# Surrogate-model predictions for possibly hypothetical materials

When tetragonal Cl4I2Rb2Te [I4/m] is calculated with ML-hybrid DFT (HSE06), the predicted band gap is 2.5 eV. We ran ML-hybrid DFT (HSE06) on monoclinic As6CoMn [C2/m] and found that its predicted band gap is 0.0 eV.